* 1L Bi2Te3 contacted by Ag(100): ML-r2SCAN+rVV10 with HSE06 band edges (remark: this method failed a lab check) n-type Schottky barrier height -0.8 eV
* 1L HfS2 contacted by Rh(110): ML-r2SCAN+rVV10 with HSE06 band edges (remark: this method failed a lab check) n-type Schottky barrier height 0.6 eV
* 1L MoSe2 contacted by ZrN(100): ML-r2SCAN+rVV10 with HSE06 band edges (remark: this method failed a lab check) n-type Schottky barrier height 0.3 eV
* 1L GeS contacted by Ru(0001): ML-r2SCAN+rVV10 with HSE06 band edges (remark: this method failed a lab check) n-type Schottky barrier height 0.9 eV
* monolayer GaTe on Bi(01-12): ML-r2SCAN+rVV10 with HSE06 band edges (remark: this method failed a lab check) n-type Schottky barrier height 0.6 eV
* 1L SnSe contacted by PdBi2: ML-r2SCAN+rVV10 with HSE06 band edges (remark: this method failed a lab check) n-type Schottky barrier height 0.6 eV
* 1L phosphorene contacted by TiN(110): ML-r2SCAN+rVV10 with HSE06 band edges (remark: this method failed a lab check) n-type Schottky barrier height 0.4 eV
* 1L BiOCl contacted by TaC(100): ML-r2SCAN+rVV10 with HSE06 band edges (remark: this method failed a lab check) n-type Schottky barrier height -0.5 eV
* monolayer PtSe2 on Rh(111): ML-r2SCAN+rVV10 with HSE06 band edges (remark: this method failed a lab check) n-type Schottky barrier height 1.2 eV
* 1L arsenene contacted by MoSi2(110): ML-r2SCAN+rVV10 with HSE06 band edges (remark: this method failed a lab check) n-type Schottky barrier height 0.7 eV
* 1L SnO contacted by TaC(100): ML-r2SCAN+rVV10 with HSE06 band edges (remark: this method failed a lab check) n-type Schottky barrier height 1.3 eV
* 1L BiOBr contacted by Al(100): ML-r2SCAN+rVV10 with HSE06 band edges (remark: this method failed a lab check) n-type Schottky barrier height -0.3 eV
* monolayer GaS on TaC(100): ML-r2SCAN+rVV10 with HSE06 band edges (remark: this method failed a lab check) n-type Schottky barrier height 0.3 eV
* 1L SnS2 contacted by MoSi2(110): ML-r2SCAN+rVV10 with HSE06 band edges (remark: this method failed a lab check) n-type Schottky barrier height 0.3 eV
* monolayer WSi2N4 on TiS2: ML-r2SCAN+rVV10 with HSE06 band edges (remark: this method failed a lab check) n-type Schottky barrier height 2.4 eV
* 1L GaSe contacted by As(01-12): ML-r2SCAN+rVV10 with HSE06 band edges (remark: this method failed a lab check) n-type Schottky barrier height 1.1 eV
* 1L α-In2Se3 (octahedral In down) contacted by NbC(100): ML-r2SCAN+rVV10 with HSE06 band edges (remark: this method failed a lab check) n-type Schottky barrier height -0.5 eV
* 1L GaS contacted by HfN(100): ML-r2SCAN+rVV10 with HSE06 band edges (remark: this method failed a lab check) n-type Schottky barrier height 0.6 eV
* 1L PtSe2 contacted by Al(111): ML-r2SCAN+rVV10 with HSE06 band edges (remark: this method failed a lab check) n-type Schottky barrier height 0.8 eV
* 1L ZrS3 contacted by Fe(100): ML-r2SCAN+rVV10 with HSE06 band edges (remark: this method failed a lab check) n-type Schottky barrier height 0.2 eV
* 1L GaSe contacted by Fe(110): ML-r2SCAN+rVV10 with HSE06 band edges (remark: this method failed a lab check) n-type Schottky barrier height 0.8 eV
* monolayer Sb2Te3 on AuAl2(111): ML-r2SCAN+rVV10 with HSE06 band edges (remark: this method failed a lab check) n-type Schottky barrier height -0.4 eV
* monolayer α-In2Se3 (tetrahedral In down) on Mg(10-10): ML-r2SCAN+rVV10 with HSE06 band edges (remark: this method failed a lab check) n-type Schottky barrier height 0.0 eV
* 1L InSe contacted by Ti(0001): ML-r2SCAN+rVV10 with HSE06 band edges (remark: this method failed a lab check) n-type Schottky barrier height 1.0 eV